Properties predicted by machine learning for real and hypothetical materials

Q: What does ML-DFT-HSE06 give for KBiGeS4 (P21/c, #14)?
A: The estimated band gap including spin-orbit coupling is 2.21 eV.